| crystal | method | remark | mean bond length [Å] |
|---|---|---|---|
| amorphous Ni82W14B4 | ML-r²SCAN | a learned potential made the glass | 2.491 |